A fitted model's guesses for real and hypothetical materials:

When the (001) K3Ir4P4 surface (I4/mmm, #139) is calculated with ML-r2SCAN+rVV10, the surface energy is 0.2 J/m2. We ran ML-r2SCAN meta-GGA on the (110) BeCdZn2S4 surface (I-42m, #121) and found that its surface energy is 0.5 J/m2. When the (30-31) La(OH)3 surface (P6_3/m, #176) is calculated with ML-r2SCAN meta-GGA, the surface energy is 0.4 J/m2. When the (001) LiCa2Br5 surface (P-1, #2) is calculated with ML-r2SCAN+rVV10, the surface energy is 0.2 J/m2. When the (001) K4Tl6Te3O2 surface (P4/mmm, #123) is calculated with ML-r2SCAN+rVV10, the surface energy is 0.3 J/m2. When the (112) surface of AlCdIn4 (P4/mcc) is calculated with ML-r2SCAN meta-GGA, the surface energy is 0.4 J/m2. When the (010) YCu2SbSe2S2 surface (Pmn2_1, #31) is calculated with ML-r2SCAN+D4, the surface energy is 0.3 J/m2. When the (100) Ag2HgSiS2Se2 surface (C2, #5) is calculated with ML-r2SCAN+rVV10, the surface energy is 0.4 J/m2. We ran ML-r2SCAN+rVV10 on the (201) Nb6SiGe3Mo2N16 surface (P222_1, #17) and found that its surface energy is 2.2 J/m2. When the (013) TaZn11Tc2Rh3 surface (Ama2, #40) is calculated with ML-r2SCAN meta-GGA, the surface energy is 1.7 J/m2. When the (11-2) KPO2(SO4)·H2O surface (P2_1/c, #14) is calculated with ML-r2SCAN meta-GGA, the surface energy is 0.2 J/m2. When the (001) MnFePt2 surface (P2_1, #4) is calculated with ML-r2SCAN meta-GGA, the surface energy is 1.8 J/m2.